{"compound": "RbNbV2Bi2S2O9", "space_group": "Pnma", "method": "ML-DFT (r2SCAN)", "electron effective mass [electron masses]": 2.1}
{"compound": "Ta7Ti12NbFe12", "space_group": "P4/mbm", "method": "ML-DFT (r2SCAN)", "plasma frequency [eV]": 3.3}
{"compound": "LaCo₂Hf₂N(010) slab", "space_group": "Amm2", "method": "ML-DFT (r2SCAN)", "work function [eV]": 2.8}
{"compound": "LiTiO₂F", "space_group": "C2/m", "method": "ML-r²SCAN+rVV10", "shear modulus [GPa]": 50}